Learned estimates of DFT results

compound  theory  result
monoclinic HfSe<sub>3</sub>(10-1)/orthorhombic Sr<sub>3</sub>As<sub>4</sub>(110) interface  ML-r2SCAN+rVV10 with HSE06 band edges  valence-band offset (HfSe<sub>3</sub> minus Sr<sub>3</sub>As<sub>4</sub>) 0.1 eV
B1 KF(100)/cubic KBr(110) interface, coincidence cell 3  ML-r2SCAN+rVV10 with HSE06 band edges  valence-band offset (KF minus KBr) -1.9 eV
β-TeO<sub>3</sub>(0001)/cubic SiC<sub>2</sub>N<sub>4</sub>(111) interface  ML-r2SCAN+rVV10 with HSE06 band edges  valence-band offset (TeO<sub>3</sub> minus SiC<sub>2</sub>N<sub>4</sub>) -1.5 eV
I-42d CuPN2(100) on R-3m Cs2O(0001)  ML-r2SCAN+rVV10 with HSE06 band edges  valence-band offset (CuPN<sub>2</sub> minus Cs<sub>2</sub>O) -1.0 eV
cubic LiCl(100)/orthorhombic CaSnO<sub>3</sub>(001) interface  ML-r2SCAN+rVV10 with HSE06 band edges  valence-band offset (LiCl minus CaSnO<sub>3</sub>) -0.3 eV
rhombohedral TlBiS<sub>2</sub>(0001)/tetragonal BaWO<sub>4</sub>(101) interface  ML-r2SCAN+rVV10 with HSE06 band edges  valence-band offset (TlBiS<sub>2</sub> minus BaWO<sub>4</sub>) 3.1 eV
rhombohedral KYS<sub>2</sub>(0001)/SiO<sub>2</sub>(001) [P4<sub>1</sub>2<sub>1</sub>2] interface  ML-r2SCAN+rVV10 with HSE06 band edges  valence-band offset (KYS<sub>2</sub> minus SiO<sub>2</sub>) 4.0 eV
tetragonal AgInS<sub>2</sub>(101)/cubic GaSb(110) interface  ML-r2SCAN+rVV10 with HSE06 band edges  valence-band offset (AgInS<sub>2</sub> minus GaSb) -1.2 eV
tetragonal AlGaAs<sub>2</sub>(112) [zincblende (110)]/cubic C(110) interface  ML-r2SCAN+rVV10 with HSE06 band edges  valence-band offset (AlGaAs<sub>2</sub> minus C) 0.0 eV
orthorhombic perovskite NaMgF<sub>3</sub>(001)/cubic BaTe(100) interface  ML-r2SCAN+rVV10 with HSE06 band edges  valence-band offset (NaMgF<sub>3</sub> minus BaTe) -5.6 eV
R-3m LiRhO2(0001) on Pnma Sr3GeO(100)  ML-r2SCAN+rVV10 with HSE06 band edges  valence-band offset (LiRhO<sub>2</sub> minus Sr<sub>3</sub>GeO) -2.9 eV
cubic BaS(100)/orthorhombic TlF<sub>3</sub>(101) interface  ML-r2SCAN+rVV10 with HSE06 band edges  valence-band offset (BaS minus TlF<sub>3</sub>) 3.5 eV